Machine-learning estimates (not first-principles results)

PtAs2(100)/BAsO4(100) interface | ML-r2SCAN+rVV10 (remark: this method failed a lab check) | work of separation: 0.45 J m-2
BeHf electrode on amorphous HfSiO4 | ML-r2SCAN meta-GGA (remark: a learned potential made the glass) | W_sep (unrelaxed): 2.93 J m-2
monoclinic ordered In0.125Al0.875N (#8), N-site O | ML-r2SCAN with HSE06 band edges (remark: further charges may be stable) | (1+/0) charge transition level above the VBM: 4.23 eV
VSiNiHO6 (C2/m) | ML-HSE06 hybrid DFT | high-frequency dielectric constant: 3.62